These calculated values have been blurred a little, so none is exact

approximate HSE06 predicts that diffusion of interstitial vanadium in rutile SnO₂ (q=+4, unpaired electrons: 1) has a migration barrier along [0 0 1] of 0.88 eV. approximate HSE06 gives diffusion of interstitial Cl in wurtzite AlN (q=-1) (remark: r2SCAN's barrier changed by +0.32 eV from the smaller supercell to the larger, so it may not be converged in the cell's size) an energy barrier for migration within the (0 0 1) plane of 1.18 eV. approximate r²SCAN predicts that vacancy-assisted diffusion of substitutional Ni on Ta sites in WC-type TaN has an energy barrier for migration within the (0 0 1) plane of 3.15 eV. approximate r²SCAN predicts that Zr migration by the interstitial mechanism in GaP (F-43m) (zinc-blende, charge +1, unpaired electrons: 3) (remark: If the spin changes on the way, to 1 unpaired electrons, the barrier in r2SCAN could be as low as 1.49 eV; If the spin changes on the way, to 1 unpaired electrons, the barrier in HSE06 could be as low as 1.59 eV) has a 3D migration barrier of 2.23 eV. approximate HSE06 gives C on N's site next to Hf on Si's site in β-Si3N4 (P63/m) a pairing energy (energy cost of separating the pair) for (C_N–Hf_Si)⁺ from C_N⁺ + Hf_Si⁰ of -0.12 eV. approximate HSE06 predicts that the H-O pair (Hᵢ–Oᵢ) in monoclinic ordered Hf₀.₅Zr₀.₅O₂ (Pc) (atomically ordered alloy) has an ε(3-/-) − E_v of 4.23 eV. approximate r²SCAN predicts that vacancy-assisted diffusion of substitutional S on O sites in wurtzite ZnO (q=0) (remark: In r2SCAN, at the highest saddle, a mostly filled level lies 0.18 eV above the host's conduction edge, so with that method's gap the defect may not hold this charge there) has an energy barrier for migration within the (0 0 1) plane of 2.6 eV. approximate HSE06 gives the vacancy-H pair (V_Si–Hᵢ) in zircon-type ZrSiO₄ (remark: v_Si can rearrange into a lower defect) a pairing energy (energy cost of separating the pair) for Fermi level in the middle of the gap of 3.75 eV. approximate HSE06 predicts that the Si-H pair (Si_In–Hᵢ) in zinc-blende InP has an ε(0/2+) − E_v of 0.77 eV. approximate HSE06 gives Y-site Si in cubic Y₂O₃ (Ia3̄) an ε(+/2+) − E_v of 0.69 eV. approximate r²SCAN gives diffusion of interstitial Sn in orthorhombic YF₃ (q=0) a migration barrier along [0 1 0] of 0.94 eV. approximate HSE06 gives Si-site As next to Si-site vanadium in 4H-SiC an ε(+/2+) − E_v of 0.54 eV. approximate HSE06 predicts that N on S's site next to Nb on W's site in 2H-WS2 (P63/mmc) has an ε(2-/-) − E_v of 1.13 eV. approximate HSE06 gives the Li-N pair (Li_Ga–N_O) in monoclinic Ga₂O₃ an ε(2-/0) − E_v of 2.99 eV. approximate HSE06 gives Li on Ga's site next to Li on Ga's site in wurtzite GaN (P63mc) (remark: Li_Ga–Li_Ga(-4) may not be converged) a pairing energy (energy cost of separating the pair) for (Li_Ga–Li_Ga)⁴⁻ from Li_Ga²⁻ + Li_Ga²⁻ of -1.98 eV. approximate HSE06 predicts that the Re-vacancy pair (Re_Mo–V_S) in 2H-MoS₂ (P6₃/mmc) (remark: the donor level of Re_Mo is probably too deep) has a pairing energy (energy cost of separating the pair) for (Re_Mo–V_S)⁺ from Re_Mo⁺ + V_S⁰ of 0.1 eV. approximate HSE06 predicts that the vacancy-H pair (V_O–Hᵢ) in α-Al₂O₃ (R3̄c) (remark: the atom fills the vacancy) has an ε(-/+) − E_v of 6.67 eV. approximate HSE06 predicts that the B-Ga pair (B_Mg–Ga_Mg) in rock-salt MgO (remark: B_Mg–Ga_Mg(-2) has rearranged away from the named sites) has a pairing energy (energy cost of separating the pair) for (B_Mg–Ga_Mg)²⁻ from B_Mg⁻ + Ga_Mg⁻ of 1.49 eV. approximate HSE06 gives the B-vacancy pair (B_Si–V_O) in sinoite (Si₂N₂O) a pairing energy (energy cost of separating the pair) for neutral defects of 2.95 eV. approximate HSE06 gives the Mg-H pair (Mg_Cu–Hᵢ) in cuprite (Cu₂O) (remark: the host may rearrange around Mg_Cu–H_i(+1); the host may rearrange around Mg_Cu–H_i(0)) an ε(0/+) − E_v of 0.06 eV. approximate HSE06 predicts that Ga on Ge's site next to Si on Ge's site in diamond-cubic Ge (Fd-3m) has a pairing energy (energy cost of separating the pair) for Fermi level at the valence band maximum of 0.07 eV. approximate HSE06 predicts that the Ca-vacancy pair (Ca_La–V_La) in rhombohedral LaAlO₃ (remark: the host may rearrange around Ca_La–v_La(+1); a lower state of Ca_La–v_La(+1) may be missing) has a pairing energy (energy cost of separating the pair) for (Ca_La–V_La)⁺ from Ca_La⁰ + V_La⁺ of 1.67 eV. approximate HSE06 predicts that the Mg-vacancy pair (Mg_In–V_In) in bixbyite In₂O₃ (remark: the host may rearrange around Mg_In–v_In(+1)) has an ε(0/+) − E_v of 0.86 eV. approximate HSE06 gives the Ca-Ta pair (Ca_Hf–Ta_Hf) in monoclinic HfO₂ an ε(3-/2-) − E_v of 6.1 eV. approximate HSE06 gives an As-site vacancy in zinc-blende GaAs (F4̄3m) (remark: v_As can rearrange into a lower defect) an ε(-/+) − E_v of 0.69 eV. approximate r²SCAN predicts that vacancy-assisted diffusion of substitutional Ni on Be sites in wurtzite BeO (q=-2, unpaired electrons: 2) has an energy barrier for migration within the (0 0 1) plane of 1.98 eV. approximate HSE06 gives the Be-H pair (Be_Ga–Hᵢ) in CuAu-type In₀.₅Ga₀.₅As (atomically ordered alloy) a pairing energy (energy cost of separating the pair) for Fermi level at the valence band maximum of 0.67 eV. approximate HSE06 predicts that the Si-Si pair (Si_Sb–Si_Sb) in zinc-blende GaSb (F4̄3m) has a pairing energy (energy cost of separating the pair) for neutral defects of 0.21 eV. approximate r²SCAN gives vacancy-assisted diffusion of substitutional Au on Ta sites in rock-salt TaC a 3D migration barrier of 4.46 eV. approximate HSE06 gives the P-P pair (P_Ge–P_Ge) in zinc-blende Si₀.₅Ge₀.₅ (atomically ordered alloy) (remark: P_Ge–P_Ge can rearrange into a lower defect) a pairing energy (energy cost of separating the pair) for (P_Ge–P_Ge)²⁺ from P_Ge⁺ + P_Ge⁺ of -0.5 eV. approximate HSE06 predicts that the Al-vacancy pair (Al_Ge–V_O) in argutite (GeO₂) has an ε(-/+) − E_v of 2.52 eV. approximate HSE06 predicts that the Nb-Sr pair (Nb_Zr–Sr_Zr) in m-ZrO₂ (remark: the host may rearrange around Nb_Zr–Sr_Zr(+1); the host may rearrange around Sr_Zr(0)) has a pairing energy (energy cost of separating the pair) for (Nb_Zr–Sr_Zr)⁺ from Nb_Zr⁺ + Sr_Zr⁰ of 0.08 eV.